| formula | functional | remark | formation energy E$_{f}$ [eV atom⁻¹] |
|---|---|---|---|
| Zn$_{33.1}$Si$_{6.3}$La$_{5.9}$O$_{54.6}$ glass | ML-r²SCAN+rVV10 | a learned potential made the glass | -2.2 |